These calculated values have been blurred a little, so none is exact.

The short answer is that the approximate hybrid DFT (HSE06) E_b (isolated defects minus complex) for neutral defects for the Y(Sn)–V(Sn) complex in tetragonal SnO is 0.83 eV.
The approximate r²SCAN+rVV10 functional places the work of interfacial separation for NbAu2 (10-11) [P6/mmm] on boron (11-20) [R-3m] (remark: this method failed a lab check: work of separation) at 3.27 J m⁻².
The approximate HSE06 with spin–orbit coupling data give the valence band step from GaSb to Al0.75Ga0.25As0.1875Sb0.8125 for the Al0.75Ga0.25As0.1875Sb0.8125/gallium antimonide interface on a (110) GaSb substrate as about -0.49 eV.
What does approximate r²SCAN+rVV10 with HSE06 band edges give for the valence band step from RbPrSe2 to Ca2GeO4 of a calcium orthogermanate (100) [Pnma]/RbPrSe2 (10-11) [R-3m] junction (remark: 4f levels left out)? -1.95 eV.
For the E_seg (relative to bulk Si0.75Ge0.25) of boron substituted for germanium or silicon at the interface of Si0.75Ge0.25 grown on Si(110) (at a coverage of 1.19 × 10¹⁴ atoms cm⁻²) (remark: the alloy is an ordered stand-in), approximate hybrid DFT (HSE06) yields about 0.09 eV.
